| Formula | Space group | System | Functional | Remark | Result |
|---|---|---|---|---|---|
| cobalt copper germanide (Co2CuGe) | Fm-3m | (331)-oriented surface | ML-DFT (r2SCAN) | - | WF 4.58 eV |
| palladium zinc phosphide (Pd8ZnP2) | C2/m | - | ML-DFT (r2SCAN) | - | estimated energy gap 0.00 eV |
| VH2 on top of AlGaSb2(110) | - | - | ML-DFT (r2SCAN) | - | interface energy 1.07 J/m2 |
| Ca3SnO(100) (Pm-3m)/CuScS2(11-20) (P3m1) interface | - | - | ML-r2SCAN+rVV10 | this method failed a lab check | interface separation energy 1.19 J/m2 |